Predictions of a model fitted to DFT for real and hypothetical materials:

With ML-r2SCAN, we obtain for monoclinic Cr3Ni3Pd (C2/m) an ε2^inter(3 eV) of 19.6.